Compound & Symmetry & System & Theory & Remark & Result \\
\hline
AlGa3N4 & Pm & N_Ga & ML-r2SCAN with HSE06 band edges & further charges may be stable & (+/0) level relative to the valence band maximum 2.0 eV \\
Zn2Cu3Y & Cmmm & - & ML-PBEsol & - & shear modulus of elasticity 51 GPa \\
Hf3PN6 & Cmc21 & - & ML-LDA & - & bulk elastic modulus 236 GPa \\
GaNb6Ca & Pm-3 & (210) slab & ML-r2SCAN & - & surface energy per unit area 1.7 J/m2 \\
crystalline InW/a-HfO2, with 7 interfacial O atoms per nm² & - & - & ML-r2SCAN & a learned potential made the glass & unrelaxed Wad 2.3 J/m2 \\
ZnLaPO & P4/nmm & F_O & ML-HSE06 & further charges may be stable & (+/0) level relative to the valence band maximum 1.5 eV \\
Mo2Zn3O9 & P21/m & H_i & an ML model of the study of a defect (r2SCAN, against HSE06's band edges, with one trapped carrier's self-interaction removed) & further charges may be stable & E_f(defect) at EF = (EV + EC)/2 for the most favorable chemical potentials 0.5 eV \\
BeMn3B16 & P2/m & - & ML-r2SCAN & - & bulk elastic modulus 248 GPa \\